Estimated by a model fitted to DFT

ML-estimated HSE06 hybrid DFT predicts that interstitial Cl next to interstitial H in 2H-MoS2 (P63/mmc) (remark: shallow levels aren't counted) has a (2+/0) CTL above the VBM of 0.27 eV. ML-HSE06 hybrid DFT predicts that the complex formed by a substitutional Li impurity at the Zn site and a substitutional Be impurity at the Zn site in InGaZnO4 (P2/m) (ordered arrangement of the alloy atoms) (remark: shallow levels aren't counted) has a (+/0) CTL above the VBM of 0.35 eV. ML-predicted HSE06 hybrid DFT gives the complex formed by Co at an interstitial site and a substitutional Mg impurity at the Hf site in monoclinic HfO2 an association energy (positive = bound) for n-type limit, EF = Ec of 0.21 eV. ML-HSE06 hybrid DFT predicts that diffusion of interstitial Ta in 4H-SiC (P6_3mc) (singly positive) has a migration barrier of 2.44 eV. ML-estimated HSE06 hybrid DFT predicts that the complex formed by a Ga vacancy and a substitutional Al impurity at the Ga site in cubic GaAs (remark: shallow levels aren't counted) has a (2-/3-) CTL above the VBM of 0.74 eV. estimated HSE06 hybrid DFT gives the complex formed by a substitutional La impurity at the Ga site and a substitutional Cd impurity at the Ga site in zincblende GaP (F-43m) an association energy (positive = bound) for neutral pair from neutral constituents of 0.16 eV. ML-estimated HSE06 hybrid DFT predicts that the complex formed by substitutional Se and substitutional Pd in Si-I (remark: shallow levels aren't counted) has a (+/0) CTL below the CBM of 0.43 eV. surrogate HSE06 hybrid DFT gives the complex formed by Ni at an interstitial site and a substitutional Ge impurity at the Be site in wurtzite BeO (remark: shallow levels aren't counted) a (2+/0) CTL above the VBM of 4.9 eV. estimated HSE06 hybrid DFT gives the complex formed by Ni at an interstitial site and a substitutional As impurity at the Ga site in wurtzite GaN (remark: shallow levels aren't counted) a (3+/2+) CTL above the VBM of 0.56 eV. ML-r2SCAN meta-GGA gives diffusion of interstitial Ta in orthorhombic YF3 (Pnma) (triply positive) a migration barrier of 1.98 eV. ML-predicted HSE06 hybrid DFT gives the complex formed by C at an interstitial site and a substitutional Ti impurity at the Si site in Si2N2O (Cmc2_1) an association energy (positive = bound) for (Ti_Si-C_i)^{•} formed from Ti_Si^{×} + C_i^{•} of 0.49 eV. surrogate HSE06 hybrid DFT predicts that the complex formed by a substitutional Si impurity at the O site and a substitutional Mg impurity at the Al site in alpha-Al2O3 (remark: shallow levels aren't counted) has a (3+/+) CTL above the VBM of 2.95 eV.